Q: What does ML-DFT-PBEsol give for monoclinic CaSc$_2$F$_8$ (P2$_1$/m, no. 11)?
A: The bulk modulus is 88 GPa.

Task: estimate the ML-r²SCAN+rVV10 result for hexagonal Sc$_7$Nb$_9$Co$_{14}$N$_3$ (P$\bar{6}$2m, no. 189).
Answer: bulk modulus 172 GPa

Task: estimate the ML model of the study of adsorption in HSE06+D4 (starting from r²SCAN's structures) result for the (1$\bar{1}$0) surface plane of triclinic Zr$_5$Ga$_{24}$ (P$\bar{1}$, no. 2).
Answer: ΔE_H* (HSE06+D4) -0.32 eV

Task: estimate the ML model of a dielectric-dependent hybrid with spin–orbit coupling result for a β-AlGaO$_3$/β-In$_{0.5}$Al$_{1.5}$O$_3$ heterostructure grown on β-Al$_{0.5}$Ga$_{1.5}$O$_3$(010) (remark: this method failed a lab check).
Answer: valence band discontinuity ΔE$_v$ (positive if higher in β-AlGaO$_3$) 0.23 eV